Estimates for ideal, clean interfaces

monoclinic Nb₆C₅(110)/orthorhombic Ba₂ZnSb₂(110) stack / ML-predicted r2SCAN+rVV10 (remark: this method failed a lab check: work of separation) / work of separation 1.54 J/m²
Fm-3m NiSi2(110) on Cmce BaB2Se6(001) / ML-predicted r2SCAN+rVV10 (remark: this method failed a lab check: work of separation) / work of separation 0.37 J/m²
cubic copper(100)/cubic PdCu₃(100) stack / ML-predicted r2SCAN+rVV10 / work of separation 4.16 J/m²
I4/m Ti5Te4(100) on R-3 BaSnF6(01-12) / ML-predicted r2SCAN+rVV10 (remark: this method failed a lab check: work of separation) / work of separation 0.46 J/m²
I4/mcm Nb5Ge3(110) on Fd-3m YNi2(110) / ML-predicted r2SCAN+rVV10 / work of separation 4.01 J/m²
tetragonal tungsten disilicide (001)/cubic Cu₃Au(100) stack / ML-predicted r2SCAN+rVV10 / work of separation 3.83 J/m²
Im-3m Nb(100) on F-43m BP(100) / ML-predicted r2SCAN+rVV10 (remark: this method failed a lab check: work of separation) / work of separation 5.28 J/m²
orthorhombic diniobium carbide (201)/tetragonal dinickel boride (101) stack / ML-predicted r2SCAN+rVV10 / work of separation 4.52 J/m²
hexagonal YCo₅(101̄0)/cubic TbHg(110) stack / ML-predicted r2SCAN+rVV10 / work of separation 3.27 J/m²
cubic cobalt disilicide (110)/cubic barium oxide (100) stack / ML-predicted r2SCAN+rVV10 (remark: this method failed a lab check: work of separation) / work of separation 0.98 J/m²
trigonal BaMg₂Sb₂(0001)/tetragonal barium tritelluride (101) stack / ML-predicted r2SCAN+rVV10 / work of separation 0.62 J/m²
cubic potassium hexachlorostannate (110)/orthorhombic Sr₃SiO(100) stack / ML-predicted r2SCAN+rVV10 / work of separation 1.36 J/m²